Every entry in this file is a machine-learned estimate of what the listed functional would return, not a calculated or measured result. Some random noise has been added.

The short answer is that the ML-predicted r2SCAN segregation energy for Cu (fcc) on Si(111) with an interstitial Zn atom at the interface (remark: an idealized interface) is -0.8 eV.
System: a layer of Ti(0001) on a substrate of rutile-type SnO2(110) with a sheet density of 2.3e14 O atoms per cm² sandwiched between them (remark: not checked against measurements); functional: ML-predicted r2SCAN; relaxed separation work (lower of the values for leaving the impurity on the film or on the substrate): 5.95 J/m2.
[ML-predicted HSE06] The binding energy (separated minus paired, all defects neutral) for a complex of a single P atom replacing N and interstitial Pt at nearest-neighbour separation in β-Si3N4 is about 1.6 eV.
Our ML-predicted r2SCAN estimate of the interface segregation energy for Ga on the Si sublattice sitting between the Ca (fcc) film and the Si(001) surface (remark: an idealized interface) is -1.08 eV.
The value we adopt for the ML-predicted r2SCAN best-site segregation energy of an interstitial Co atom where HfMo2 meets Si(001) (remark: an idealized interface) is -2.0 eV.
